| Compound | Space group | Theory | Shear sound velocity [km s⁻¹] |
|---|---|---|---|
| Sr2MnAu4Si3 | P-4m2 | ML-r2SCAN | 1.96 |
| Mg3NiAg2 | P4/mmm | ML-r2SCAN | 2.43 |
| La2Pt3CuSi4 | P-4m2 | ML-r2SCAN | 2.58 |
| BaSc2Zn10Os3O4 | Cmcm | ML-r2SCAN | 2.46 |